A fitted model's guesses for materials that may not exist (not calculations)

crystal, space group, theory, surface energy γ [J/m²]
Rh2GaAl(001) surface, P21, ML-r2SCAN+rVV10, 2.0
Mn2Fe21B6(110) surface, Fm-3m, ML-r2SCAN meta-GGA, 2.6